Approximate values from a learned model:

crystal, space group, case, theory, remark, result
LiNiPO4, P21/m, -, ML-r2SCAN+U, without LO-TO splitting, highest phonon wavenumber at q = 0 (without LO–TO splitting) 1113 1/cm
Nb2ZnRu, Fm-3m, -, ML-r2SCAN, -, modulus of rigidity (G) 47.4 GPa
amorphous Cr80Ca20 oxynitride with 61% N, -, -, ML-r2SCAN with HSE06's shift, a learned potential made the glass; this method failed a lab check, estimated Tauc gap energy ET 2.87 eV
Zr4BiSb (213), I4mm, -, ML-PBEsol, -, E_vac − EF 3.73 eV
BeSiO3, R-3, "O vacancy, in the growth that favours it most", ML-r2SCAN with HSE06 band edges, further charges may be stable, defect formation energy at mid-gap 2.30 eV
Sn2HgCdS4, P-42m, temperature: 300, ML-r2SCAN, -, direction-averaged phonon thermal conductivity of the isotopically pure crystal at 300 K from the Boltzmann transport equation with r2SCAN 0.80 W/(m·K)
CaYNi4In2, Pmm2, -, ML-r2SCAN, -, modulus of rigidity (G) 38.5 GPa
CdGa4As4O, R3m, Ni-for-Cd substitution, ML-r2SCAN with HSE06 band edges, further charges may be stable, (0/-) level relative to the valence band maximum 0.57 eV
Rb8Mg8P15, P21, -, ML-r2SCAN and r2SCAN+rVV10, -, optical dielectric constant 5.95
amorphous Sn50Ta32Zn18 oxide, -, -, ML-r2SCAN+rVV10, a learned potential made the glass, ΔE_form -2.20 eV/atom
CaAs2O6, P-31m, Pd on O's site, ML-HSE06, further charges may be stable, (+/0) level relative to the valence band maximum 2.93 eV
GeB2O5 (001), P1, from the bulk band edges, ML-HSE06, -, E_vac − E_VBM 9.71 eV
Fe7Co3, C2/m, (40-1) surface, ML-r2SCAN, -, E_vac − EF 4.23 eV
K2BaFe6O11, P4bm, -, ML-r2SCAN+U and HSE06, -, static εr 12.6
Rh2CuInB, P4/mmm, -, ML-r2SCAN, -, Drude plasma frequency 4.19 eV
TaWSiN, Pmm2, -, ML-r2SCAN, -, r2SCAN plasma frequency 1.93 eV
Cu2MnZrO4, Pbcm, -, ML-HSE06, -, estimated band gap Eg 3.02 eV
Cd0.9375Zn0.0625Se–InAs heterointerface on In0.625Al0.375P(110), -, -, ML-HSE06 with spin–orbit coupling, this method failed a lab check, valence band discontinuity ΔEv (positive if higher in Zn0.0625Cd0.9375Se) -0.91 eV
Cd2ZnSe3, Imm2, vanadium-for-Zn substitution, ML-r2SCAN+rVV10 with HSE06 band edges, further charges may be stable, (+/0) level relative to the valence band maximum 1.36 eV
amorphous Cr95Ge5 oxide, -, -, ML-r2SCAN+rVV10, a learned potential made the glass, ΔE_form -2.00 eV/atom
BaClF, P4/nmm, Cl vacancy, ML-DD-RSH-CAM, further charges may be stable, (+/0) level relative to the valence band maximum 6.77 eV
"interface between RuAl and Si(111), with Ga segregation", -, -, ML-r2SCAN with HSE06 band edges, this method failed a lab check, n-type SBH 0.71 eV
Zn2Nb2Se5, Pca21, -, ML-r2SCAN+rVV10, without LO-TO splitting, highest phonon wavenumber at q = 0 (without LO–TO splitting) 307 1/cm
Rb6SF4, P-1, -, ML-r2SCAN and r2SCAN+rVV10, -, optical dielectric constant 2.53
Ag5BiSe2 (100), I4/mmm, -, ML-r2SCAN, -, OH adsorption energy (r2SCAN) 0.59 eV
Cs5AmO6 (010), P21/c, -, ML-r2SCAN, -, E_vac − E_VBM 2.36 eV
α-W(110)/rhombohedral B(11-20) interface, -, -, ML-r2SCAN+rVV10, this method failed a lab check, work of separation per unit area 4.12 J m⁻²
interface between TaTe2 and 4H-SiC(000-1), -, -, ML-r2SCAN, -, energy per unit interface area 1.73 J m⁻²
Ag2SnGeSe4 (010), Pmn21, from the bulk band edges, ML-HSE06, -, E_vac − E_VBM 5.58 eV
ErCu3Al2, P63/mmc, (0001) surface, "ML-BEEF-vdW, on RPBE's structures", -, "ΔE_ads of O* (DFT, BEEF-vdW) -2.43 eV"
ω-Hf, -, dilute limit of Mg doping, ML-r2SCAN, -, heat of solution ΔH_sol from the pure element 0.43 eV
amorphous Si75Al23La2 oxynitride with 14% N, -, -, ML-HSE06, a learned potential made the glass, estimated gap with tail states 4.97 eV